Surrogate-model predictions

crystal & symmetry & system & theory & result \\
\hline
monoclinic ZrO2 & P21/c & substitutional C on the Zr site directly beside the Ta_Zr substitutional defect & ML-HSE06 & binding energy in the neutral charge state 0.78 eV \\
wurtzite GaN & - & extra, interstitial Ga atom paired with a H interstitial & ML-estimated HSE06 & binding energy with pair and constituents neutral 2.5 eV \\
ZnTe & F-43m & Ni_i defect paired with a single Ga atom replacing Zn at nearest-neighbour distance & ML-estimated HSE06 & binding energy for Ga_Zn(+1) + Ni_i(0) → Ga_Zn–Ni_i(+1) 0.17 eV \\
diamond cubic Si & Fd-3m & interstitial Cl next to interstitial Ni & estimated HSE06 & neutral complex dissociation energy 0.32 eV \\
4H-SiC & - & substitutional S on the Si site next to the Na_i defect & estimated HSE06 & pair binding energy (S_Si(+1) + Na_i(+1) → S_Si–Na_i(+2)) -0.14 eV \\
zinc-blende GaAs & - & In_Ga substitution beside iron at a gallium site & ML-predicted HSE06 & neutral binding energy 0.04 eV \\
rhombohedral LaAlO3 & - & As_La-N_O complex & surrogate HSE06 & binding energy, neutral complex from neutral partners 1.42 eV \\
Hf0.5Zr0.5O2 in hafnia's polar orthorhombic form, with Hf and Zr in alternate (001) planes & - & Ta_Zr-H_i pair & ML-predicted HSE06 & binding energy (attraction positive) for Ta_Zr(0) + H_i(-1) → Ta_Zr–H_i(-1) 0.24 eV \\
monoclinic Ga2O3 & - & nearest-neighbor pair of titanium replacing a gallium atom and substitutional copper on the gallium sublattice & estimated HSE06 & E_B (neutral) 2.46 eV \\
germanium & - & nearest-neighbor pair of interstitial H and a Te atom occupying a Ge site & ML-predicted HSE06 & binding energy of the neutral pair 1.82 eV \\
InGaZnO4 & P2/m & complex of silicon replacing an oxygen atom and tin replacing an indium atom, an ordered alloy & ML-HSE06 & binding energy (positive if they attract) (Si_O(-2) + Sn_In(+1) → Si_O–Sn_In(-1)) 1.12 eV \\
monoclinic HfO2 & P21/c & complex of the Sc-on-Hf substitution and a single N interstitial at nearest-neighbour separation & ML-estimated HSE06 & binding energy (Fermi level at the conduction band's bottom) -0.44 eV \\
rutile SnO2 & - & Si_Sn-Si_Sn complex & ML-estimated HSE06 & equilibrium binding energy at the valence band's top 0.52 eV \\
alpha-quartz SiO2 & P3221 & complex of Ag on the Si sublattice and the P_Si substitutional defect at nearest-neighbour separation & ML-HSE06 & binding energy (positive if they attract) (Fermi level at the conduction band's bottom) -0.39 eV \\
SiGe, ordered as zinc blende (the real alloy is random) & - & nearest-neighbour configuration of S substituting for Ge and a single K interstitial & ML-predicted HSE06 & fixed-charge binding energy (q = 0) 0.69 eV \\
alpha-quartz GeO2 & - & P_Ge substitutional defect paired with one Cd atom in place of a host Ge atom at nearest-neighbour distance & ML-HSE06 & association energy for Cd_Ge(-2) + P_Ge(+1) → Cd_Ge–P_Ge(-1) 1.9 eV \\
cuprite Cu2O & - & first-neighbour pair formed by Ti on the Cu sublattice and an extra Na atom between lattice sites & surrogate HSE06 & binding energy (positive if they attract) (Ti_Cu(0) + Na_i(+1) → Ti_Cu–Na_i(+1)) 0.14 eV \\
tetragonal SrTiO3 & - & P on O's site next to a vacancy of Sr & ML-estimated HSE06 & E_B (neutral) 3.95 eV \\
diamond (C) & - & nearest-neighbor pair of a Zr atom occupying a C site and As in place of one C atom & ML-estimated HSE06 & complex binding energy for total charge -1 -0.14 eV \\
zinc-blende ZnSe & - & S on Se's site next to interstitial Cu & surrogate HSE06 & binding energy when E_F lies at the valence band's top 0.17 eV \\
h-BN & P63/mmc & 1NN complex of substitutional C on the B site with Ni at a site normally held by B & ML-estimated HSE06 & binding energy of the neutral pair 3.08 eV \\
anatase TiO₂ & - & vanadium interstitial defect paired with a Ti vacancy defect & surrogate HSE06 & E_b (Fermi level at the host's own trapped hole's level, positive means attraction) 1.36 eV \\
zircon (ZrSiO4) & - & single O vacancy as a nearest neighbour of substitutional As on the O site & ML-predicted HSE06 & pair binding energy for a Fermi level at the valence band's top -2.06 eV \\
cubic Y2O3 & Ia-3 & Ni at an interstitial site directly beside the N interstitial & surrogate HSE06 & binding energy (positive if they attract) (N_i(+2) + Ni_i(+2) → N_i–Ni_i(+4)) -1.07 eV \\
2H-AlN & - & Fe at an Al site next to Ga replacing an Al atom & ML-HSE06 & binding energy evaluated at the valence band's top 0 eV \\
orthorhombic Si2N2O & - & Be on Si's site next to Nb on Si's site & estimated HSE06 & binding energy (positive if they attract) (between neutral defects) 3.55 eV \\
alpha-BeO & - & interstitial fluorine beside a tungsten atom occupying a beryllium site & ML-predicted HSE06 & binding energy of the pair in charge state +1 2.35 eV \\
rock-salt MgO & - & P atom occupying a Mg site paired with an extra, interstitial F atom & surrogate HSE06 & binding energy for all-neutral constituents 5.42 eV \\
In0.5Ga0.5As, with In and Ga in alternate (001) planes (the real alloy is mostly random) & - & Nb_Ga-Se_As complex & ML-HSE06 & complex binding energy with E_F at the conduction band's bottom 0.28 eV \\
ceria (CeO2) & Fm-3m & nearest-neighbour configuration of Zn substituting for Ce and the Ca-on-Ce substitution & ML-estimated HSE06 & binding energy associated with Ca_Ce(-2) + Zn_Ce(-2) → Ca_Ce–Zn_Ce(-4) -0.15 eV \\
fluorite CaF2 & - & aluminum in place of one calcium atom paired with substitutional boron on the calcium sublattice & surrogate HSE06 & binding energy with the Fermi level at mid-gap 0.28 eV \\
zinc-blende GaSb & - & complex of a Mg atom occupying a Ga site and a missing Sb atom & estimated HSE06 & complex binding energy for total charge -2 0.46 eV \\